Estimates for ideal, clean interfaces

Task: estimate the surrogate r2SCAN+rVV10 result for monoclinic ZrSe3 (001)/triclinic HfZrO4 (001) [baddeleyite (001)].
Answer: work per unit area to separate the interface into two free surfaces 0.39 J/m²

Task: estimate the surrogate r2SCAN+rVV10 result for cubic Cs (100)/rhombohedral Ti2O3 (0001).
Answer: work per unit area to separate the interface into two free surfaces 0.92 J/m²

Task: estimate the surrogate r2SCAN+rVV10 result for cubic FeRh (110)/tetragonal CrO2 (110).
Answer: work per unit area to separate the interface into two free surfaces 2.44 J/m²

Task: estimate the surrogate r2SCAN+rVV10 result for Fm-3m CoSi2(111) on Pm-3m HfRu(110).
Answer: work per unit area to separate the interface into two free surfaces 4.08 J/m²